Estimates, from a fitted model

# ML-estimated dielectric constant; ML-estimated volume per atom [Å³]; ML-estimated band gap energy [eV]; ML-estimated highest phonon frequency [cm⁻¹]; ML-estimated thermal conductivity [W/(m K)]
Ca4O(TeO3)3 (No. 2): 9.4, 16.33, 4.03, 750, 1.96
CaScFeO4: 21.2, 11.62, 2.25, 690, 4.95
Al2In2Si3N4O6: 8.2, 12.09, 4.17, 1100, 7.2
Pr2CuS4: 18.4, 21.2, 1.76, 340, 1.20
Na2Mn(NO4)2: 7.0, 12.09, 2.57, 1400, 1.83
Sr4Hf3SnO12: 21.8, 13.59, 5.23, 800, 2.94
Mn2.79Ni0.04O4: 13.8, 10.53, 1.75, 670, 3.68
La1.2Sr2.7Ir0.95Ru0.05O7.35 (No. 166): 19.9, 14.57, 1.10, 730, 1.77
Sr2La4Si6CoO21: 10.8, 13.11, 3.87, 1000, 1.96
InFe2As4BrO14: 9.6, 14.08, 2.42, 960, 3.46
Hf0.06Zr0.94Br2.87 (No. 193): 8.4, 31.2, 0.84, 270, 1.24
CaSb4O11: 13.1, 12.33, 3.82, 850, 5.4
CrSnTeO6: 12.4, 11.43, 2.60, 780, 7.5
InMg2TaO6: 14.9, 11.20, 4.48, 760, 5.1
Sb0.03Bi0.97NbSn0.007V0.006O4.022: 60, 13.61, 3.12, 900, 1.27
CrMn2TaO6: 23.3, 10.89, 2.48, 780, 3.17
Cr0.6Fe0.4PO4: 8.5, 11.28, 2.47, 1200, 5.5
Ti0.25Zr0.25Hf0.235Pt0.015Sn0.25O2: 27.8, 11.43, 3.38, 800, 3.00
diiron trisulfide (No. 167): 20.8, 15.40, 0.66, 420, 4.81
K2CoBr4: 5.7, 32.6, 3.33, 230, 1.00
Eu5SiCl6Ag0.4O3.6: 9.4, 21.6, 2.21, 590, 1.38
Mg0.8Zn0.2O (Fm-3m): 11.1, 9.43, 6.07, 550, 10.4
SrPt0.998V0.002O3: 13.8, 12.45, 1.72, 640, 4.95
lanthanum dysprosium oxide (No. 62): 28.0, 15.24, 5.52, 610, 2.31
La2Ti2GeO9: 31.8, 12.57, 3.57, 860, 1.70
Ce2GeTi2O9: 28.7, 12.66, 2.61, 840, 1.71
Ba2Gd0.6Yb0.4NbCe0.018O6.036 (No. 225): 39.2, 15.15, 3.65, 780, 2.48
CaMg(GeO3)2 (C2/c): 8.7, 11.78, 5.46, 890, 5.5
Nd2CuIrO6: 18.7, 12.25, 0.54, 640, 3.16
lithium dimolybdate: 9.3, 12.95, 3.54, 970, 2.16
SrClI: 8.8, 32.1, 5.86, 190, 0.84
CaRe0.7W0.3O3: 24.7, 12.04, 0.93, 820, 2.69